Predictions of a model fitted to DFT for real and hypothetical materials (not simulated directly)

When a neutral O-site vacancy (V<sub>O</sub>) in cubic Hg<sub>3</sub>Ge<sub>3</sub>O<sub>11</sub> (Pn-3) (O-rich limit) is calculated with ML-r2SCAN meta-GGA, the E<sub>form</sub> is 0.01 eV. When monoclinic RbCuCl<sub>2</sub>F (P2<sub>1</sub>/m) is calculated with ML-r2SCAN+rVV10, the valence-band hole effective mass is 4.2 m_e.